intermetallic YNi4Al (#65); ML-r2SCAN meta-GGA; Drude plasma frequency 4.14 eV
Sb(0001)/zircon-type YVO4(110); ML-r2SCAN+rVV10 (remark: this method failed a lab check); reversible work per unit area to separate the interface into two free surfaces 0.26 J/m2
SrAgSb (P63/mmc), C on Sb's site; ML-r2SCAN+rVV10 with HSE06 band edges (remark: further charges may be stable); (0/−1) defect level above the top of the valence band 0.00 eV
Cd(0001)/ZrO2(001) (baddeleyite type); ML-r2SCAN+rVV10 with HSE06 band edges; Schottky barrier to the conduction band 0.91 eV
RuCaLaBaO6 (#216), (110) facet; ML-r2SCAN meta-GGA; IP 4.91 eV
CrSb4O9 (#11), temperature: 300; ML-r2SCAN+D4; average lattice thermal conductivity κL at 300 K without isotope scattering (Boltzmann transport equation, r2SCAN) 1.99 W/(m·K)
CdLi2SiSe2S2 (#5), V_Se defect, in the growth limit that most favours this defect; ML-r2SCAN with HSE06 band edges (remark: further charges may be stable); midgap formation energy 1.85 eV
Nd3FeGe3 (C2/m), (20-1) surface; ML-BEEF-vdW, on RPBE's structures; O adsorption energy (BEEF-vdW) -1.62 eV